Machine-learning estimates, not calculations

ML-estimated HSE06 predicts that Re on Al's site next to interstitial F in alpha-Al2O3 [R-3c] has a binding energy (positive if they attract) (Re_Al(0) + F_i(-1) → Re_Al–F_i(-1)) of 0.46 eV.